About these data: all values are estimated by a machine-learned model of the named method and are neither calculated nor measured. Some random noise has been added.

[ML-predicted HSE06] The association energy (energy released on pairing, with all species neutral) for the 1NN complex of the Ga-on-Sn substitution with Li at an interstitial site in litharge-type SnO is 1.51 eV.
The ML-predicted r2SCAN+rVV10 number for the work of separation of V(110) on PbF2(111) (fluorite structure) with 5.5 atoms/nm² of S between them (remark: this method failed a lab check: a work of adhesion's change between two substrates) is 1.0 J/m².
Next is Te occupying one Si site at the interface that Si(110) forms with Hf5Ge3 (Mn5Si3 type) (remark: an idealized interface), where ML-predicted r2SCAN puts the dopant segregation energy (best interface site relative to the semiconductor interior, negative if the interface is preferred) at -2.4 eV.
Here the relaxed work of separation (impurity left on the energetically preferred surface) for Ag(001) deposited over 5.5 N atoms per square nanometre on anti-anatase-type Mo2N(001) (remark: not checked against measurements) is given by ML-predicted r2SCAN as 0.0 J/m².
The predicted work of separation (relaxed separated slabs minus the joined interface, per unit area, with the impurity on its preferred side) for Au(111)/Pd-ended PdCoO2(0001) (delafossite structure) with 6.3 S atoms per square nanometre between film and substrate (remark: not checked against measurements), using ML-predicted r2SCAN, is 0.2 J/m2.
In ML-predicted r2SCAN+rVV10, the relaxed work of adhesion associated with Pt(001) in contact with PtCoO2(11-20) (delafossite structure) across an interface containing 3.5e14 O atoms per square centimetre (remark: this method has passed no lab check, and failed one on pairs that react) is 2.5 J/m².
Here the separation energy per unit area (after relaxation, impurity kept on the side that minimizes the energy) for Nb(110) bonded to MoO2(010) (tugarinovite structure) with an amount of C equivalent to 2/3 ML in between (remark: this method has passed no lab check, and failed one on pairs that react) is given by ML-predicted r2SCAN+rVV10 as about 1.2 J/m².
When the first-neighbour pair formed by the Cr-on-Zn substitution and O substituting for Te in ZnTe (F-43m) is treated with ML-predicted HSE06, the neutral binding energy (referenced to the two isolated neutral defects, positive if pairing is favoured) is 1.04 eV.
The ML-predicted r2SCAN data give the interfacial work of separation (both surfaces relaxed, impurity retained by the one that binds it more strongly) for an interface holding 0.67 ML of N between Cu(111) and N-ended tungsten carbide-type TaN(0001) (remark: not checked against measurements) as 0.0 J/m2.
Here the neutral complex binding energy for substitutional Pt on the Ga site paired with Ba occupying one Ga site at nearest-neighbour distance in GaP (F-43m) is given by ML-predicted HSE06 as 0.5 eV.
